Approximate values from a learned model for real and hypothetical materials (not first-principles results):

the orthorhombic SrCO3(001)/hexagonal CuAlO2(10-10) interface was studied in ML-r2SCAN+rVV10 (remark: this method failed a lab check), where its work of separation equals 0.61 J/m².

the cubic PbTe(100)/anti-bixbyite Mg3P2(100) interface was studied in ML-r2SCAN+rVV10 (remark: this method failed a lab check), where its work of separation equals 0.70 J/m².

Within ML-r2SCAN+rVV10, the monoclinic Sr2Ru3O10(10-1)/tetragonal Na3PaF8(001) interface (remark: this method failed a lab check) is found to have a work of separation of 0.55 J/m².

Within ML-r2SCAN+rVV10, the tetragonal ZnP2(001)/monoclinic Pb2O3(10-1) interface (remark: this method failed a lab check) is found to have a work of separation of 1.29 J/m².